According to ML-r2SCAN + SOC, CsRb2Ag3P2 (cesium rubidium silver phosphide) [R-3m] has a r2SCAN gap with the coupling of 1.44 eV.
At the ML-r2SCAN + SOC level, C6H7HgI2NO [P-1] shows a r2SCAN gap with the coupling of 2.44 eV.
According to ML-r2SCAN + SOC, C4H16Cl6N2Sn [Pnnm] has a r2SCAN gap with the coupling of 3.39 eV.
According to ML-r2SCAN + SOC, MgV2CuO7 [P-1] has a r2SCAN gap with the coupling of 1.56 eV.